Estimates for ideal, clean interfaces

HfIr$_3$(110) on a ScPt(110) substrate / ML-predicted r2SCAN+rVV10 / work of separation: 4.5 J/m²
HfSi$_2$(010) on a PdSe$_2$(001) substrate / ML-predicted r2SCAN+rVV10 (remark: this method failed a lab check: work of separation) / work of separation: 1.9 J/m²
Ir$_3$Si(001) on a PbTe(100) substrate / ML-predicted r2SCAN+rVV10 (remark: this method failed a lab check: work of separation) / work of separation: 2.2 J/m²
NiAl(110) on a Nb$_3$S$_4$(10-10) substrate / ML-predicted r2SCAN+rVV10 / work of separation: 1.5 J/m²
YH$_2$(111) on a PdSb$_2$(110) substrate / ML-predicted r2SCAN+rVV10 / work of separation: 1.6 J/m²
Ru(10-11) on a Ti$_6$O(0001) substrate / ML-predicted r2SCAN+rVV10 / work of separation: 6.4 J/m²
La(001)–ZrO$_2$(−111) (baddeleyite structure) interface / ML-predicted r2SCAN+rVV10 (remark: this method failed a lab check: a work of adhesion's change between two substrates) / work of separation: 1.5 J/m²
Au(110) on a Ta$_6$S(001) substrate / ML-predicted r2SCAN+rVV10 / work of separation: 4.5 J/m²
NbAs(001) on a Mo$_2$N(101) substrate / ML-predicted r2SCAN+rVV10 / work of separation: 4.7 J/m²
YbPd(110) on a trigonal SiO$_2$(01-11) substrate / ML-predicted r2SCAN+rVV10 (remark: this method failed a lab check: work of separation) / work of separation: 2.2 J/m²
Cu(110) on a Cu$_2$ZnSiTe$_4$(110) substrate / ML-predicted r2SCAN+rVV10 (remark: this method failed a lab check: work of separation) / work of separation: 1.4 J/m²
Mo$_3$Ge(111) on a PtAl(111) substrate / ML-predicted r2SCAN+rVV10 / work of separation: 4.3 J/m²
TaAs(103) on a MgTa$_2$O$_6$(100) substrate / ML-predicted r2SCAN+rVV10 (remark: this method failed a lab check: work of separation) / work of separation: 0.5 J/m²
NdTe(100) on a ScAl$_3$(100) substrate / ML-predicted r2SCAN+rVV10 / work of separation: 1.3 J/m²
P42/mnm RuO2(100) on Fm-3m CaO(100) / ML-predicted r2SCAN+rVV10 (remark: this method failed a lab check: work of separation) / work of separation: 0.6 J/m²
Li(110) on BaF2(110) (fluorite structure) / ML-predicted r2SCAN+rVV10 (remark: this method failed a lab check: a work of adhesion's change between two substrates) / work of separation: 0.6 J/m²
I-4 Cu2ZnGeTe4(001) on P4/nmm AgLaOS(001) / ML-predicted r2SCAN+rVV10 / work of separation: 1.4 J/m²
Zr$_3$Al$_3$C$_5$(0001) on a TiRu(110) substrate / ML-predicted r2SCAN+rVV10 / work of separation: 3.3 J/m²
Cs$_2$TeBr$_6$(111) on a La$_3$TaO$_7$(110) substrate / ML-predicted r2SCAN+rVV10 / work of separation: 0.4 J/m²
SnO$_2$(100) on a RuAl$_2$(111) substrate / ML-predicted r2SCAN+rVV10 / work of separation: 2.1 J/m²
Sr$_3$Ti$_2$O$_7$(001) on a Na$_2$S(110) substrate / ML-predicted r2SCAN+rVV10 / work of separation: 0.5 J/m²
ThTe(100) on a LuIr$_2$(100) substrate / ML-predicted r2SCAN+rVV10 / work of separation: 4.6 J/m²
MgAs$_4$(101) on an InGaN$_2$(010) [wurtzite (10-10)] substrate / ML-predicted r2SCAN+rVV10 / work of separation: 1.5 J/m²
ZrTe(11-20) on an AgInTe$_2$(001) substrate / ML-predicted r2SCAN+rVV10 (remark: this method failed a lab check: work of separation) / work of separation: 1.4 J/m²
Re(0001)–SnO2-terminated BaSnO$_3$(001) (cubic perovskite type) interface / ML-predicted r2SCAN+rVV10 (remark: this method failed a lab check: a work of adhesion's change between two substrates) / work of separation: 2.3 J/m²
LaZn$_5$(10-10) on a Ni$_3$Se$_2$(10-11) substrate / ML-predicted r2SCAN+rVV10 / work of separation: 2 J/m²
Ti$_2$GaN(0001) on a monoclinic BiVO$_4$(11-1) substrate / ML-predicted r2SCAN+rVV10 (remark: this method failed a lab check: work of separation) / work of separation: 3.9 J/m²
NbP(101) on a CuS(0001) substrate / ML-predicted r2SCAN+rVV10 / work of separation: 2.2 J/m²
P42/mnm TiO2(100) on Fm-3m LiI(100) / ML-predicted r2SCAN+rVV10 / work of separation: 0.3 J/m²
Na$_2$S(110) on a Ca$_4$Bi$_2$O(001) substrate / ML-predicted r2SCAN+rVV10 / work of separation: 0.5 J/m²
ErMg(100) on a HfO$_2$(010) (Pbca) substrate / ML-predicted r2SCAN+rVV10 (remark: this method failed a lab check: work of separation) / work of separation: 3 J/m²
LaGa$_2$(10-12) on a FeGa$_3$(001) substrate / ML-predicted r2SCAN+rVV10 (remark: this method failed a lab check: work of separation) / work of separation: 2.4 J/m²